Machine-learning estimates, not calculations

Within ML-predicted HSE06, substitutional Se on the O sublattice beside P in place of one Hf atom in monoclinic HfO2 (remark: shallow levels aren't counted) is found to have a thermodynamic charge transition level (+3/+1) from the valence band of 1.65 eV.
The Cr_i-Cu_i complex in fluorite CaF2 was studied in estimated HSE06 (remark: shallow levels aren't counted), where its E(+5/+4) − E_VBM equals 1.62 eV.